Q: What does ML-DFT-r2SCAN give for triclinic SrCdAs<sub>2</sub>O<sub>7</sub> (space group #2)?
A: The elastic constant (C12) is 54 GPa.

Task: estimate the ML-DFT-r2SCAN result for orthorhombic CeNi<sub>3</sub>In<sub>6</sub> (space group #59).
Answer: elastic constant (C12) 55 GPa

Task: estimate the ML-r2SCAN+rVV10 result for ZnGe4Te5 (space group R-3m).
Answer: elastic constant (C12) 26 GPa

Q: What does ML-DFT-r2SCAN give for orthorhombic TiGe<sub>3</sub> (space group #63)?
A: The elastic constant (C12) is 57 GPa.

Task: estimate the ML-DFT-r2SCAN result for tetragonal Rh<sub>4</sub>Ag<sub>2</sub>Al<sub>2</sub>C (space group #123).
Answer: elastic constant (C12) 121 GPa

Task: estimate the ML-DFT-r2SCAN result for tetragonal EuIr<sub>2</sub>Si<sub>2</sub> (space group #129).
Answer: elastic constant (C12) 124 GPa

Task: estimate the ML-DFT-r2SCAN result for orthorhombic Sc<sub>3</sub>Zr<sub>2</sub>Si<sub>3</sub> (space group #71).
Answer: elastic constant (C12) 75 GPa

Task: estimate the ML-DFT-r2SCAN result for rhombohedral CuZn<sub>2</sub>V<sub>2</sub>O<sub>8</sub> (space group #166).
Answer: elastic constant (C12) 106 GPa

Q: What does ML-DFT-r2SCAN give for cubic Dy<sub>6</sub>In<sub>2</sub>C (space group #225)?
A: The elastic constant (C12) is 35 GPa.

Task: estimate the ML-DFT-r2SCAN result for tetragonal Ra<sub>6</sub>InBi (space group #123).
Answer: elastic constant (C12) 11 GPa

Task: estimate the ML-DFT-r2SCAN result for Sr3Sc(BO3)3 (space group R-3).
Answer: elastic constant (C12) 51 GPa

Task: estimate the ML-r2SCAN+rVV10 result for GeBiH4S6 (space group P-1, triclinic).
Answer: elastic constant (C12) 9 GPa

Q: What does ML-DFT-r2SCAN give for hexagonal AlMg<sub>6</sub>Ag<sub>4</sub> (space group #187)?
A: The elastic constant (C12) is 48 GPa.

Q: What does ML-DFT-r2SCAN give for tetragonal Ca<sub>3</sub>AlGa<sub>2</sub> (space group #123)?
A: The elastic constant (C12) is 30 GPa.

Task: estimate the ML-DFT-r2SCAN result for orthorhombic NbB<sub>3</sub>W<sub>12</sub> (space group #31).
Answer: elastic constant (C12) 213 GPa

Task: estimate the ML-DFT-r2SCAN result for orthorhombic Sr<sub>2</sub>Ag<sub>5</sub>Ga<sub>5</sub> (space group #38).
Answer: elastic constant (C12) 45 GPa